# A fitted model's guesses for materials that may not exist

Cr6Pt7Al16 [Fm-3m, cubic] by ML-r2SCAN meta-GGA -> ρ(300 K) 66 μΩ-cm
Co8Ga [I-43m] by ML-DFT (PBEsol) -> ρ(300 K) 8.4 μΩ-cm